triclinic CoFeSe6 in P-1 by ML-DFT (r2SCAN) => formation energy -0.14 eV/atom
monoclinic AuF2Sb in C2 by ML-r²SCAN+rVV10 => formation energy -1.53 eV/atom
trigonal F6NiTi in P-31m by ML-r²SCAN+rVV10 => formation energy -3.13 eV/atom
hexagonal MoO2Sn in P63/mmc by ML-hybrid DFT (HSE06) => formation energy -1.31 eV/atom
AgCuZrS3 in C2/c by ML-r²SCAN+rVV10 => formation energy -0.99 eV/atom
orthorhombic Au3Ga2Pd in Pmmn by ML-DFT (r2SCAN) => formation energy -0.24 eV/atom
tetragonal MgMoNi14 in P4/mmm by ML-DFT (r2SCAN) => formation energy 0.01 eV/atom
tetragonal Au3Bi3PdPt2Rh3 in I4/mmm by ML-DFT-PBEsol => formation energy -0.08 eV/atom
monoclinic Ca3Nb3O13RbTa in P21 by ML-DFT (r2SCAN) => formation energy -3.10 eV/atom
trigonal Cr12GaSn3 in P-3 by ML-DFT (r2SCAN) => formation energy 0.09 eV/atom
PbBi2O4 in C2/m by ML-r²SCAN+rVV10 => formation energy -1.28 eV/atom
hexagonal Sb3Y5Zn in P63/mcm by ML-r²SCAN+rVV10 => formation energy -1.02 eV/atom